compound; space group; theory; mean interband ε2 from 800 to 2500 nm
trigonal C2 In3 Lu9; P-3m1; ML-r²SCAN; 18.2
tetragonal Ag4 Hf1 Ti1 Zn2; P4/mmm; ML-r²SCAN; 31.7
orthorhombic Pt7 Zn12; Pbam; ML-r²SCAN; 37.1
tetragonal In6 Sc1 Sr2 Tb1; I-4m2; ML-r²SCAN; 29.4